{"formula": "(100)-oriented TbGdPu₂Br₁₂ surface", "sg": "P1, no. 1", "xc": "ML-r2SCAN+rVV10", "surface energy per unit area [J m-2]": 0.20}
{"formula": "(110)-oriented KPtSi₂Bi surface", "sg": "I4mm, no. 107", "xc": "ML-GGA-PBEsol", "surface energy per unit area [J m-2]": 0.54}
{"formula": "ZrAl2Sn", "sg": "P4/mmm", "case": "(001) surface", "xc": "ML-r²SCAN", "surface energy per unit area [J m-2]": 0.87}
{"formula": "(001)-oriented U₈TiNb₂Ru surface", "sg": "Pmmm, no. 47", "xc": "ML-LDA", "surface energy per unit area [J m-2]": 2.49}
{"formula": "MgRuCuZn", "sg": "Pmmm", "case": "(102) surface", "xc": "ML-r²SCAN", "surface energy per unit area [J m-2]": 1.65}
{"formula": "dialuminum trisulfide (Al₂S₃)", "sg": "Cc, no. 9", "case": "(111̄) surface plane", "xc": "ML-r²SCAN", "surface energy per unit area [J m-2]": 0.52}
{"formula": "Ca3Ge2S2", "sg": "R-3m", "case": "(0001) surface", "xc": "ML-r²SCAN", "surface energy per unit area [J m-2]": 0.65}
{"formula": "Y11AgV3ReO28", "sg": "P1", "case": "(011) surface", "xc": "ML-r²SCAN", "surface energy per unit area [J m-2]": 0.84}
{"formula": "(210)-oriented GdBiFe₂O₆ surface", "sg": "Pmc2₁, no. 26", "xc": "ML-r²SCAN", "surface energy per unit area [J m-2]": 1.01}
{"formula": "Y6AuTe3S2", "sg": "C2/m", "case": "(103) surface", "xc": "ML-r2SCAN+rVV10", "surface energy per unit area [J m-2]": 0.81}
{"formula": "SrMg8Hg3Zn4S16", "sg": "I-4m2", "case": "(111) surface", "xc": "ML-r²SCAN", "surface energy per unit area [J m-2]": 0.60}
{"formula": "(010)-oriented Ti₇Zn₈Fe₁₆Rh surface", "sg": "Pc, no. 7", "xc": "ML-r²SCAN", "surface energy per unit area [J m-2]": 1.99}
{"formula": "(011)-oriented Li₈Sb₂Te surface", "sg": "Immm, no. 71", "xc": "ML-r²SCAN", "surface energy per unit area [J m-2]": 0.41}
{"formula": "ZnSc6N4", "sg": "I4/mmm", "case": "(103) surface", "xc": "ML-r²SCAN", "surface energy per unit area [J m-2]": 1.51}
{"formula": "Rh3Sn2Bi", "sg": "P-62m", "case": "(10-12) surface", "xc": "ML-r²SCAN", "surface energy per unit area [J m-2]": 1.26}
{"formula": "AlSi2GeW2", "sg": "P21/c", "case": "(100) surface", "xc": "ML-r²SCAN", "surface energy per unit area [J m-2]": 1.97}